Estimates for ideal, clean interfaces

## Pm-3n W(111) on Pm-3m TbHg(100)
ML-r2SCAN+rVV10 results
work of separation W_sep: 4 J/m²

## Nb2C(01−11)–Ag(001) interface
ML-r2SCAN+rVV10 results
remark: this method has passed no lab check, and failed one on pairs that react
work of separation W_sep: 2.39 J/m²

## NbRu(111)/TlF(100) junction
ML-r2SCAN+rVV10 results
remark: this method failed a lab check: work of separation
work of separation W_sep: 1.15 J/m²

## Nb(110) on Ta-ended Ta2N(0001) (ε-Fe2N structure)
ML-r2SCAN+rVV10 results
remark: this method has passed no lab check, and failed one on pairs that react
work of separation W_sep: 5.5 J/m²